Surrogate-model predictions

At the estimated r2SCAN+rVV10 level, P-6m2 WN(10-10) on P-3m1 Ba5Nb4O15(0001) (remark: this method failed a lab check: work of separation) shows a work of separation of 0.65 J/m².